Crystal; Space group; Functional; Drude plasma frequency [eV]
monoclinic MgAu4In; #9; ML-r2SCAN; 6.4
Sr8Zn2GaIr; R3m; ML-r²SCAN+rVV10; 1.8
triclinic Al12Ga9CuW3Au3; #2; ML-r2SCAN; 3.2
Sr3CaMg2Ag8Au6; I4mm; ML-r2SCAN; 4.7
tetragonal InAg7Bi2P2; #139; ML-r2SCAN; 4.9
orthorhombic Y5Rh6Pd; #71; ML-r2SCAN; 3.7
orthorhombic Mg2Ru3Sn; #65; ML-r2SCAN; 5.4
SrPd2Al5; Immm; ML-r2SCAN; 5.1